rhombohedral NaAgCl2 (R-3m, #166) was studied in ML-r2SCAN meta-GGA, where its modulus of elasticity in shear equals 11.4 GPa.

Within ML-r2SCAN meta-GGA, hexagonal CsInS2 (P63/mmc, #194) is found to have an electronic contribution to the dielectric constant from r2SCAN of 5.28.

Within ML-r2SCAN+rVV10, CsGeSbS4 (P21) is found to have a predicted electronic band gap of 2.43 eV.

A single magnesium impurity atom in rhombohedral tin (Sn) (R-3m, #166) was studied in ML-r2SCAN+rVV10, where its solution energy referenced to the solute's elemental chemical potential equals 0.35 eV.